Every entry in this file is a machine-learned estimate of what the listed functional would return, not a calculated or measured result. Some random noise has been added.

Based on ML-estimated HSE06, the association energy (energy released on pairing, with all species neutral) for the O_i defect as a nearest neighbour of B at an interstitial site in wurtzite AlN is estimated at 4.4 eV.
With ML-estimated r2SCAN+rVV10, the relaxed work of separation for a layer of Pt(111) on a substrate of spinel-type MgGa2O4(001) with C at an areal density of 5.1 nm^-2 sandwiched between them (remark: this method failed a lab check: a work of adhesion's change between two substrates) is 0.95 J/m2.
ML-estimated HSE06 puts the pair binding energy (energy of the isolated neutral defects minus that of the neutral pair) for interstitial Pd and Si on the Al sublattice in adjacent positions in the LaAlO3 (R-3c) lattice at 0.7 eV.
What does ML-estimated r2SCAN give for the relaxed film-substrate work of separation of an overlayer of TiAl(101) on ZrO2(210) (polar orthorhombic hafnia structure) with 0.94 ML of N at the buried interface (remark: not checked against measurements)? 1.80 J/m².
For the H_As substitutional defect and the Te_As substitutional defect on neighbouring sites in InGaAs2 (P-4m2), the ML-estimated HSE06 binding energy (neutral pair relative to its separate neutral parts, positive if bound) is 0.9 eV.
If you need the interstitial trapping energy (energy before capture minus energy after, neutral charge states throughout) for the defect in Si (Fd-3m) made by adding interstitial Al to the vacancy-dopant cluster BiV, ML-estimated HSE06 gives 4.9 eV.
